Within ML-r²SCAN, the (112) facet of Si5C4 (space group No. 115) is found to have a surface energy per unit area of 2.48 J/m^2.
The (0001) facet of Pb5KCs6Br18 (space group No. 156) was studied in ML-r2SCAN+rVV10, where its surface energy per unit area equals 0.19 J/m^2.
The (001) facet of Nb2TaMg (space group No. 129) was studied in ML-r2SCAN+rVV10, where its surface energy per unit area equals 0.89 J/m^2.
Within ML-r²SCAN, the (101) surface of Sr3SiO5 (space group P4/ncc) is found to have a surface energy per unit area of 1.05 J/m^2.